# Estimates from a network trained on simulations for materials that may not exist

CoAlSe₄ (space group F-43m, No. 216) by ML-r²SCAN+rVV10 -> second-order elastic constant C11 81 GPa
K₄NaLi₄InSb₄ (space group Pma2, No. 28) by ML-r²SCAN with spin–orbit coupling -> k-linear conduction-band spin-splitting coefficient 0.1308 eV Å
HoLa4S5 (space group I4/m) by ML-r²SCAN+rVV10 -> Pugh's ratio B/G 2.04
WRu3 (space group Pmmn) by ML-DFT-r2SCAN -> second-order elastic constant C44 166.3 GPa
SrMn₃O₅ (space group P2₁/m, No. 11) by ML-r²SCAN+U -> predicted volume deformation potential of the minimum direct band gap 1.01 eV
S₂Pt₃ (space group R-3m, No. 166) by ML-DFT-r2SCAN -> net magnetization 0.000 Bohr magnetons per atom
CaTm₄S₈ (space group P-1, No. 2) by ML-r²SCAN+U and HSE06 -> double refraction 0.169
V₈H₁₈BrNO₂SZn (space group P-1, No. 2) by ML-r²SCAN+rVV10 shifted to the HSE06 gap -> long-wavelength limit of the optical refractive index n_∞ 2.62
C₁₂H₁₂CoN₁₀O₁₀Se₂ (space group P-1, No. 2) by ML-r²SCAN+rVV10 -> slope of E_g versus pressure -22 meV/GPa
Mg₆Sc₃U₃Si₂Pd₄ (space group P-62m, No. 189) by ML-DFT-r2SCAN -> second-order elastic constant C11 121 GPa
KH₁₅C₁₀I₃N₃ (space group C2, No. 5) by ML-r²SCAN+rVV10 shifted to the HSE06 gap -> Abbe number (ν_d) 8.8
stannite-type Cu₂FeGeS₄, temperature: 300 K by ML-DFT-r2SCAN -> κ_lat (grain size 100 nm) 3.98 W/mK
Y₈SrSi₃Te₄ (space group R-3m, No. 166) by ML-r²SCAN+rVV10 -> cohesive energy 5.13 eV per atom
CaPdIn₅ (space group P4/mmm, No. 123) by ML-DFT-r2SCAN -> reflectance at a wavelength of 650 nm 74.6 %
non-crystalline HfSrSiOx (Hf:Sr:Si = 81:13:6) by ML-r²SCAN with HSE06's shift (remark: a learned potential made the glass; this method failed a lab check) -> index of refraction at 633 nm 2.000
Sc₃AlCrS₇ (space group P2₁, No. 4) by ML-r²SCAN and PBEsol+U -> maximum longitudinal piezoelectric strain constant 7.2 pC/N